Estimated by a model fitted to DFT

According to ML-predicted r2SCAN+rVV10, an A15 Nb3Au(111)/cubic BaF2(111) stack (remark: this method failed a lab check: work of separation) has a work of separation per unit area of 1.4 J m⁻².
At the ML-predicted r2SCAN+rVV10 level, a L10 NbIr(100)/trigonal BaMg2Sb2(10-11) stack (remark: this method failed a lab check: work of separation) shows a work of separation per unit area of 2.2 J m⁻².
At the ML-predicted r2SCAN+rVV10 level, Pnnm NiSb2(010) on Pm-3n Mo3Ge(100) shows a work of separation per unit area of 2.6 J m⁻².
According to ML-predicted r2SCAN+rVV10, a delafossite PtCoO2(0001)/tetragonal FePt(100) stack has a work of separation per unit area of 5.3 J m⁻².
According to ML-predicted r2SCAN+rVV10, an orthorhombic Nb2C(011)/L12 VIr3(110) stack has a work of separation per unit area of 4 J m⁻².
According to ML-predicted r2SCAN+rVV10, a bcc Nb(110)/hexagonal Tb(10-11) stack has a work of separation per unit area of 2.9 J m⁻².
At the ML-predicted r2SCAN+rVV10 level, a fcc Pt(111)/L12 Ni3Si(111) stack shows a work of separation per unit area of 4.3 J m⁻².
According to ML-predicted r2SCAN+rVV10, a cubic ZrRh3(100)/trigonal Er2O2Se(0001) stack (remark: this method failed a lab check: work of separation) has a work of separation per unit area of 2.1 J m⁻².
At the ML-predicted r2SCAN+rVV10 level, a tetragonal WSi2(001)/monoclinic Ni5Ge3(100) stack shows a work of separation per unit area of 4.1 J m⁻².
At the ML-predicted r2SCAN+rVV10 level, a cubic SnF3(100)/cubic CaS(100) stack shows a work of separation per unit area of 0.6 J m⁻².
At the ML-predicted r2SCAN+rVV10 level, an orthorhombic Ag3Sn(100)/orthorhombic CuTe(001) stack shows a work of separation per unit area of 0.6 J m⁻².
At the ML-predicted r2SCAN+rVV10 level, R-3m LiRhO2(10-14) on Pnnm FeSe2(101) shows a work of separation per unit area of 1.4 J m⁻².